According to ML-DFT (r2SCAN), CsNH2SO3 [Pbcm] has an elastic constant (C12) of 14 GPa.
At the ML-DFT (r2SCAN) level, TiSbSe [Immm, #71] shows an elastic constant (C12) of 37 GPa.
At the ML-DFT (r2SCAN) level, Pd5Al3 [Pbam, #55] shows an elastic constant (C12) of 146 GPa.
According to ML-r2SCAN+U and HSE06, Li2YMn2CuGe3O14 [P-1, #2] has an elastic constant (C12) of 81 GPa.